Output of a DFT surrogate (not first-principles results)

We ran ML-r2SCAN with HSE06 band edges on Mo3Ga on InAlAs2(110) (remark: this method failed a lab check) and found that its n-type barrier height is 0.46 eV.
We ran ML-r2SCAN with HSE06 band edges on Sc3RuC4 on ZnO(10-10) (remark: this method failed a lab check) and found that its n-type barrier height is -0.25 eV.
When V2H on AlN(000-1) is calculated with ML-r2SCAN with HSE06 band edges (remark: this method failed a lab check), the n-type barrier height is 2.19 eV.
When YH2 on diamond(111) is calculated with ML-r2SCAN with HSE06 band edges (remark: this method failed a lab check), the n-type barrier height is 4.22 eV.
When the AuAl$_2$–ZnO(000$\bar{1}$) interface is calculated with ML-r2SCAN with HSE06 band edges (remark: this method failed a lab check), the n-type barrier height is 0.21 eV.
When HfNi2Ga on 3C-SiC(001) is calculated with ML-r2SCAN with HSE06 band edges (remark: this method failed a lab check), the n-type barrier height is 0.61 eV.
When the Mg$_2$La–O-terminated diamond(111) interface is calculated with ML-r2SCAN with HSE06 band edges (remark: this method failed a lab check), the n-type barrier height is 4.23 eV.
When the Nb$_3$Pb–AlGaN$_2$(0001) interface is calculated with ML-r2SCAN with HSE06 band edges (remark: this method failed a lab check), the n-type barrier height is 1.28 eV.
We ran ML-r2SCAN with HSE06 band edges on the MgCu$_2$–3C-SiC(001) interface (remark: this method failed a lab check) and found that its n-type barrier height is 0.53 eV.
We ran ML-r2SCAN with HSE06 band edges on the LaPt$_2$–c-BN(110) interface (remark: this method failed a lab check) and found that its n-type barrier height is 2.18 eV.
When the CoIn$_3$–InGaP$_2$(001) interface is calculated with ML-r2SCAN with HSE06 band edges (remark: this method failed a lab check), the n-type barrier height is 0.89 eV.
When Rh2Si on 4H-SiC(0001) is calculated with ML-r2SCAN with HSE06 band edges (remark: this method failed a lab check), the n-type barrier height is 1.46 eV.
When the AuSn–Ge(110) interface is calculated with ML-r2SCAN with HSE06 band edges (remark: this method failed a lab check), the n-type barrier height is 0.68 eV.
When PdCu on Ge(001) is calculated with ML-r2SCAN with HSE06 band edges (remark: this method failed a lab check), the n-type barrier height is 0.59 eV.
When the HfZn$_2$–3C-SiC(001) interface is calculated with ML-r2SCAN with HSE06 band edges (remark: this method failed a lab check), the n-type barrier height is 0.39 eV.
When the Er$_3$Si$_5$–AlN(0001) interface is calculated with ML-r2SCAN with HSE06 band edges (remark: this method failed a lab check; 4f levels left out), the n-type barrier height is 2.59 eV.